Estimates, from a fitted model

Columns: ML-estimated volume per atom [Å³/atom]; ML-estimated bulk modulus [GPa]; ML-estimated Debye temperature [K]; ML-estimated hardness [GPa]
CoV2O2F8 = 13.30 24.3 296 3.1
KBiP2O7 = 14.34 44.6 342 4.1
CaBa3SiN4 = 19.21 69 274 5.2
Tm3InAg = 25.8 64 198 2.8
Ba2.4Ca0.6SmIr2O9 = 14.48 132 332 8
Pt17Se15 = 19.15 124 223 3.7
CaCoCrO4 = 11.61 119 484 8
BaNd2Se4 = 28.8 54 219 2.4
Sr3Fe2 = 35.5 20.3 152 1.3
TbAlAg2 = 19.56 86 204 2.6
H12PdC6I2O3 = 12.10 10.8 207 1.3
TlSi3O3 = 17.11 53 310 5.9
Co3SO6 = 11.34 100 449 5.3
NaTa(GeO3)3 = 14.08 69 383 6.6
H2Na6S4TbTl = 20.6 30.0 255 1.6
SrLi3SnN3 = 12.39 82 485 5.9
CuTe10H2Br12O4 = 27.6 16.1 138 1.2
Ba6Fe25P27 = 15.94 95 456 7.8
Dy1.7Y0.3TeO2 = 19.11 88 270 5.0
Sr3Te4 = 35.7 32.7 179 1.7
Rb2ZnSiS4 = 27.0 22.3 205 1.4
P-62m YAgGe = 20.4 93 334 4.0
Nb4PtSe12Ni2 = 20.4 55 220 3.2
K2Tm4Cu4S9 = 20.7 61 282 3.1